{"compound": "Sn3Ta on amorphous SiO2", "method": "ML-DFT-r2SCAN", "remark": "a learned potential made the glass; this method failed a lab check", "effective gate work function φm,eff [eV]": 4.29}
{"compound": "As4SSc5", "space_group": "Immm, #71", "system": "(121) surface", "method": "ML-r2SCAN+rVV10", "E_vac − EF [eV]": 3.79}
{"compound": "intermetallic Sc4RhAl", "space_group": "F-43m, #216", "method": "ML-DFT-r2SCAN", "G-modulus [GPa]": 37.0}
{"compound": "F-43m CdS (110)/Immm Nb3B4 (001) interface", "method": "ML-r2SCAN+rVV10", "remark": "this method failed a lab check", "work of interfacial separation [J m-2]": 2.53}
{"compound": "Im-3m Mo (110) contact on Pna21 BiInO3 (010)", "method": "ML-r2SCAN+rVV10 with HSE06 band edges", "remark": "this method failed a lab check", "Schottky barrier Φn [eV]": 1.42}
{"compound": "SiO2/HfO2 (amorphous, oxide dipole layer with In/Tm = 75/25)", "method": "ML-DFT-r2SCAN", "remark": "a learned potential made the glass; this method failed a lab check; the HfO2 is largely crystalline", "Vt shift [V]": -0.156}
{"compound": "bismuth palladium oxide BiPd2O6", "space_group": "C2/c, #15", "method": "ML-r2SCAN+rVV10", "G-modulus [GPa]": 55}
{"compound": "Pm-3m SrMg(100) on R-3m MgAl2Se4(0001)", "method": "ML-r2SCAN+rVV10", "remark": "this method failed a lab check", "work of interfacial separation [J m-2]": 0.48}
{"compound": "Hf4Al2CdTeO14", "space_group": "P-1", "method": "ML-r2SCAN+rVV10", "G-modulus [GPa]": 86}
{"compound": "amorphous Sr0.5Sc0.5O1.5B0.17 on GaN", "method": "ML-r2SCAN with hybrid band edges", "remark": "a learned potential made the glass; this method failed a lab check", "CBO (Sr0.5Sc0.5O1.5B0.17 − GaN) [eV]": 1.97}
{"compound": "C5H4N2O3S2", "space_group": "P-1, #2", "method": "ML-r2SCAN+rVV10 and HSE06", "static dielectric constant": 4.65}
{"compound": "Ca3In4O21PuTa3Tl2", "space_group": "P2221, #17", "method": "ML-DFT-r2SCAN", "average lattice thermal conductivity κL at room temperature without isotope scattering (Boltzmann transport equation, r2SCAN) [W/m-K]": 1.64}